Machine-learning estimates (not simulated directly):

When V_Ga× in GaSbO4 (Cmmm) (Ga-rich) is calculated with ML-r2SCAN+U, the formation energy is 10.81 eV.
We ran ML-r2SCAN+rVV10 on a hexagonal Cr2AlC (0001)/α-MoB (001) stack (remark: this method failed a lab check) and found that its work of separation is 5.55 J/m².
We ran ML-r2SCAN on Hf5NbZnCoAs5 (P3m1) and found that its plasma frequency is 2.15 eV.
When O_i in Ca2GeO4 (Imma) is calculated with ML-HSE06 (remark: further charges may be stable), the transition level above valence band (+1/0) is 1.00 eV.
We ran ML-r2SCAN on YTmGa3Fe3O12 (P-1) (remark: 4f levels left out) and found that its predicted band gap is 1.61 eV.
When cubic Cu3NbSe4 (110) grown on hexagonal MoTe2 (0001) is calculated with ML-r2SCAN+rVV10 with HSE06 band edges, the valence offset (film less substrate) is 0.24 eV.
When Rh(001) on V-ended V3Si(001) (A15 structure) is calculated with ML-r2SCAN+rVV10 (remark: this method failed a lab check), the work of separation is 5.65 J/m².
We ran ML-HSE06 on Ag6CoI12 (R3m) and found that its predicted band gap is 0.00 eV.